These calculated values have been blurred a little, so none is exact

We ran approximate HSE06 on Cu migration by the interstitial mechanism in ZrSiO4 [I41/amd] (zircon-type, charge +2, unpaired electrons: 1) and found that its migration barrier (along [0 0 1]) is 0.75 eV.

We ran approximate HSE06 on Be-vacancy-assisted migration of Be-site Sc in BeO [P6_3mc, #186] (wurtzite, charge state -1) and found that its migration barrier (within the (0 0 1) plane) is 2.54 eV.

We ran approximate HSE06 on S migration by the vacancy mechanism in GeO2 [P3121] (α-quartz, on O's site, paired with a vacancy of O, charge 0) (remark: The program warned of excitonic_instability at the lowest form or on the highest hop, so an electronic state may not be the lowest; At the highest saddle the closed shell isn't the lowest electronic state) and found that its migration barrier (along [0 0 1]) is 3.43 eV.

We ran approximate r2SCAN on B-vacancy-assisted migration of B-site Fe in BAs [F-43m, #216] (zinc-blende, charge state -3, unpaired electrons: 1) (remark: If the spin changes on the way, to 3 unpaired electrons, the barrier in r2SCAN could be as low as 2.51 eV; In HSE06 the form with 3 unpaired electrons is 0.38 eV lower, and its own barrier is 2.86 eV; In r2SCAN, in the smaller cell, this record's own spin lies at only 2.30 eV at the highest saddle of the path with 3 unpaired electrons) and found that its migration barrier (in all three dimensions) is 3.4 eV.

We ran approximate r2SCAN on Cl hopping between interstitial positions in InP [F-43m, #216] (zinc-blende, charge state -1) and found that its migration barrier (in all three dimensions) is 0.6 eV.

When Co hopping between interstitial positions in HfO2 [Pca2_1, #29] (polar orthorhombic, charge state 0, unpaired electrons: 1) is calculated with approximate HSE06, the migration barrier (along [0 0 1]) is 1.7 eV.